{"compound": "tetragonal Mo3B2(110) covered by monoclinic Cu2SiS3(010), lattice match 3", "method": "ML-r2SCAN+rVV10", "remark": "this method failed a lab check", "W_sep [J m⁻²]": 2.78}
{"compound": "orthorhombic BaB2Se6(001) covered by body-centered tetragonal In(110)", "method": "ML-r2SCAN+rVV10", "remark": "this method failed a lab check", "W_sep [J m⁻²]": 0.36}
{"compound": "Cmcm SnSe(010) on Pnma PrHfO3(010)", "method": "ML-r2SCAN+rVV10", "remark": "this method failed a lab check", "W_sep [J m⁻²]": 1.38}
{"compound": "F-43m CdS(110) on Pmn21 Ag3PS4(010)", "method": "ML-r2SCAN+rVV10", "remark": "this method failed a lab check", "W_sep [J m⁻²]": 0.51}
{"compound": "cubic Si(110) covered by cubic InSb(111)A", "method": "ML-r2SCAN+rVV10", "remark": "this method failed a lab check", "W_sep [J m⁻²]": 1.51}
{"compound": "fcc Cu(100) covered by cubic CaO(100), lattice match 3", "method": "ML-r2SCAN+rVV10", "remark": "this method failed a lab check", "W_sep [J m⁻²]": 1.02}
{"compound": "P21/m HfS3(001) on F-43m GaP(110)", "method": "ML-r2SCAN+rVV10", "remark": "this method failed a lab check", "W_sep [J m⁻²]": 0.27}
{"compound": "hexagonal TaB2(10-11) covered by cubic V3Sn(100)", "method": "ML-r2SCAN+rVV10", "remark": "this method failed a lab check", "W_sep [J m⁻²]": 3.57}
{"compound": "cubic Fe(110) covered by cubic Co2MnGa(110)", "method": "ML-r2SCAN+rVV10", "remark": "this method failed a lab check", "W_sep [J m⁻²]": 5.15}
{"compound": "monoclinic BiSe2(100) covered by rhombohedral BaSiF6(11-20)", "method": "ML-r2SCAN+rVV10", "remark": "this method failed a lab check", "W_sep [J m⁻²]": 0.35}
{"compound": "tetragonal LaOF(100) covered by orthorhombic SrHfO3(001)", "method": "ML-r2SCAN+rVV10", "remark": "this method failed a lab check", "W_sep [J m⁻²]": 1.48}
{"compound": "P-62m Pd2Ge(10-10) on Pmc21 InGaN2(010) [wurtzite (10-10)]", "method": "ML-r2SCAN+rVV10", "remark": "this method failed a lab check", "W_sep [J m⁻²]": 2.40}
{"compound": "R3m GeTe(11-20) on P-3m1 Ba3MgNb2O9(11-20)", "method": "ML-r2SCAN+rVV10", "remark": "this method failed a lab check", "W_sep [J m⁻²]": 0.71}
{"compound": "P6/mmm HfB2(0001) on Fd-3m LaRh2(111)", "method": "ML-r2SCAN+rVV10", "remark": "this method failed a lab check", "W_sep [J m⁻²]": 4.78}
{"compound": "Fdd2 Au2O3(010) on I-42d CdSiAs2(110)", "method": "ML-r2SCAN+rVV10", "remark": "this method failed a lab check", "W_sep [J m⁻²]": 3.12}
{"compound": "cubic Ti2C(100) covered by rock-salt NdTe(100)", "method": "ML-r2SCAN+rVV10", "remark": "this method failed a lab check", "W_sep [J m⁻²]": 1.56}